Machine-learning estimates, not calculations

monoclinic HfO2 (space group P21/c), Na on Hf's site next to Ta on Hf's site by ML-estimated HSE06 (remark: shallow levels aren't counted) => transition level below conduction band (+1/0) 5.02 eV
SiC (space group P6<sub>3</sub>mc, #186), migration of the Cr<sub>Si</sub>–v<sub>Si</sub> pair, 4H, charge state -1 by ML-estimated r2SCAN => migration barrier 3.92 eV
beta-Ga<sub>2</sub>O<sub>3</sub> (space group C2/m, #12), Al<sub>Ga</sub>-Nb<sub>Ga</sub> by ML-HSE06 (remark: shallow levels aren't counted) => transition level below conduction band (+1/0) 0.57 eV
wurtzite ZnO (space group P6<sub>3</sub>mc, #186), interstitial hydrogen atom adjacent to an interstitial vanadium atom by surrogate HSE06 (remark: shallow levels aren't counted) => transition level above valence band (+4/+3) 0.82 eV